# ML estimates for materials that may not exist (not simulated directly)

Ni14H13N3O7 (#2) by ML-r2SCAN+rVV10 shifted to the HSE06 gap => η_max of an ideal 0.5 μm thick solar cell (direct transitions only) 12.1 %